Task: estimate the ML-r2SCAN with HSE06 band edges result for Ti3Pt on CdSe(000-1) (remark: this method failed a lab check).
Answer: electron barrier 0.1 eV

Q: What does ML-r2SCAN+rVV10 give for amorphous Si71Ca15Mg14 oxynitride with 59% N (remark: a learned potential made the glass)?
A: The formation energy is -1.9 eV/atom.

Task: estimate the ML-r2SCANh result for Nb2Ca5O10 (space group Cmc2_1, orthorhombic).
Answer: electronic permittivity 3.6

Q: What does ML-r²SCAN give for Al6PtHf5 (space group Cmmm, orthorhombic)?
A: The bulk modulus is 129 GPa.

Task: estimate the ML-r²SCAN result for the (041) surface of InMo2N3 (space group Cmcm).
Answer: work function 4.4 eV

Task: estimate the ML-r²SCAN result for the (10-1) facet of TaTiLa2O3N3 (space group Pm, monoclinic).
Answer: ionization energy 4.6 eV

Task: estimate the ML-r²SCAN result for SrCa2SnS4 (space group P2/m).
Answer: electron effective mass 0.5 electron masses

Task: estimate the ML-r²SCAN result for RhPO4 (space group Cmm2).
Answer: electronic permittivity by r2SCAN 5.4

Task: estimate the ML-r2SCAN with HSE06 band edges result for a cadmium monovacancy in CdP2 (cadmium diphosphide) (space group C2/c, monoclinic) (under the most favorable growth conditions for the defect) (remark: further charges may be stable).
Answer: formation energy with Fermi level in mid gap 1.6 eV

Task: estimate the ML-r2SCAN with HSE06's shift result for melt-quenched amorphous silicon aluminum oxynitride (Si0.71Al0.29O1.237N0.412) (remark: a learned potential made the glass; this method failed a lab check).
Answer: predicted Tauc gap 5.7 eV

Q: What does ML-r2SCAN+U+rVV10 give for the (001) surface of Ni3Ca2(SeO3)6·2H2O (space group P-1)?
A: The ionization energy is 6.4 eV.

Task: estimate the ML model of a learned potential result for melt-quenched amorphous S0.46Ge0.28As0.26.
Answer: density 3.4 g/cm³

Q: What does ML-r²SCAN give for the (11-1) facet of Mg2PN3 (space group Cc, monoclinic)?
A: The surface energy is 1.9 J/m².

Task: estimate the ML-r²SCAN result for Zn3O2 (space group Cm, monoclinic).
Answer: formation energy -1.3 eV per atom

Task: estimate the ML-r2SCAN+rVV10 result for amorphous Hf75Ba25 oxide (remark: a learned potential made the glass).
Answer: density 8.1 g/cm³

Task: estimate the ML-r2SCAN with hybrid band edges result for a-Hf0.8Ba0.2O1.8 on top of ML MoSe2 (remark: a learned potential made the glass; this method failed a lab check).
Answer: electron barrier 2.6 eV

Task: estimate the ML-r2SCAN+rVV10 with HSE06 band edges result for tetragonal ZnSiAs2(110) with a tetragonal Mo5Si3(100) overlayer (remark: this method failed a lab check).
Answer: electron barrier 1.1 eV

Q: What does ML-r²SCAN give for the (10-12) facet of AlSr2Sm3 (space group P-3m1, trigonal)?
A: The work function is 2.8 eV.

Q: What does ML-r2SCAN+rVV10 with HSE06 band edges give for zinc-blende AlSb(110) with a C49 ZrSi2(001) overlayer (remark: this method failed a lab check)?
A: The electron barrier is 0.9 eV.

Q: What does ML-r²SCAN give for the (130) facet of Zn4SiS2 (space group Cmcm, orthorhombic)?
A: The ionization energy is 4.7 eV.

Q: What does ML-r2SCAN, quasi-harmonic to first order give for Rh2Mg9Y3 (space group Immm, orthorhombic)?
A: The mean linear thermal expansion at 300 K by r2SCAN is 15 10⁻⁶/K.

Task: estimate the ML-r2SCAN with HSE06 band edges result for TaPd2 on 3C-SiC(110) (remark: this method failed a lab check).
Answer: electron barrier 0.6 eV

Q: What does ML-r²SCAN give for GaCdTlF6 (space group Imma, orthorhombic)?
A: The bulk modulus is 58 GPa.

Task: estimate the ML-r²SCAN result for the a-SiO2/a-HfO2 heterostructure with a ternary oxide interlayer of 50 cation% Bi and 50 cation% La (remark: a learned potential made the glass; this method failed a lab check; the HfO2 is largely crystalline).
Answer: threshold shift -0.71 V